Note: every value here is a machine-learned estimate of the named method's result; none was calculated or measured. Some random noise has been added.

Result for the Bi-on-O substitution in the first coordination shell of an interstitial Ni atom in Cu2O (remark: all defects neutral), ML-estimated HSE06 level, pair binding energy: 1.6 eV.
For the nearest-neighbour pair of an extra Zn atom between lattice sites and the Li_i defect in SnO, we find the ML-estimated HSE06 neutral-pair binding energy (positive when the pair is more stable than its separate neutral parts) to be about 0.86 eV.
If you need the relaxed separation work for TiN(001) on C49-type TiSi2(001) with 12.7 atoms/nm² of F where the two meet (remark: not checked against measurements), ML-estimated r2SCAN gives about 0.7 J/m².
Method: ML-estimated HSE06; property: defect binding energy (pair and separate parts all uncharged, positive means bound); structure: a defect pair in SnO2 with one Ga atom in place of a host Sn atom next to H at an interstitial site; value: about 2.97 eV.
Method: ML-estimated HSE06; property: neutral-pair binding energy (positive when the pair is more stable than its separate neutral parts); structure: monolayer WSe2 with the vanadium adatom sitting right next to Sn at a site normally held by W; value: 3.0 eV.
Within the ML-estimated r2SCAN approximation, the film-substrate work of separation (including relaxation, with the impurity remaining on the surface where it is more stable) for Ir(111) in contact with Pd2Si(11-21) (Fe2P structure) across an interface containing Al at 1.9 atoms per nm² (remark: not checked against measurements) takes the value about 3.1 J/m2.
For the best-site segregation energy for an interstitial Pd atom at the SiGe(110) face beneath a layer of Zn (hcp) (remark: an idealized interface), the ML-estimated r2SCAN value is -1.8 eV.
If you need the interfacial work of separation for the Be(0001)/rock salt-type KBr(110) interface after the addition of S impurities at 5.5e14 cm⁻² (remark: not checked against measurements), ML-estimated r2SCAN gives about 0.0 J/m2.
For the Bi-on-Si substitution in the interfacial region of amorphous B0.9Hf0.1O1.55/Si(001) (remark: an idealized interface; a learned potential made the glass), the interfacial segregation energy at the ML-estimated r2SCAN level of theory is -0.3 eV.
ML-estimated HSE06 pair binding energy (energy of the isolated neutral defects minus that of the neutral pair) for Si (Fd-3m) with the Sc-on-Si substitution sitting right next to the Zr interstitial: 2.34 eV.
We consider S at an interstitial site as a nearest neighbour of the V_Ge defect in SiGe, ordered as zinc blende (the real alloy is random), for which the ML-estimated HSE06 neutral-state binding energy is 2.90 eV.
The table lists the ML-estimated HSE06 pair binding strength (energy by which the neutral pair lies below its separate neutral constituents) for an extra Pd atom between lattice sites with one Ge atom in place of a host La atom as its nearest neighbour in hexagonal La2O3 as about 2.0 eV.
Method: ML-estimated HSE06; property: binding energy (drop in energy from two distant neutral defects to one neutral pair); structure: S substituting for P next to one Zr atom in an interstitial position in InP; value: 0.1 eV.
Entry for the first-neighbour pair formed by an extra Cl atom between lattice sites and substitutional Te in silicon: ML-estimated HSE06 neutral-pair binding energy = about 0.4 eV.
Method: ML-estimated r2SCAN+rVV10; property: relaxed adhesion energy (work per area to split the interface, minimized over which surface keeps the impurity); structure: MgF2(101) (rutile structure) covered first with 13.8 atoms of F per square nanometre and then with Rh(111) (remark: this method failed a lab check: a work of adhesion's change between two substrates); value: 0.4 J/m².
